Crystal & Theory & Remark & Electron barrier from the first layer into the second [eV] \\
\hline
In$_{0.5}$Al$_{0.4375}$Ga$_{0.0625}$P–In$_{0.375}$Ga$_{0.625}$As$_{0.5}$P$_{0.5}$ heterointerface on GaAs(001) & ML-HSE06 with spin–orbit coupling & this method failed a lab check & -0.22 \\
GaSb/In0.0625Al0.9375As on InAs(001) & ML-HSE06 with spin–orbit coupling & this method failed a lab check & -0.14 \\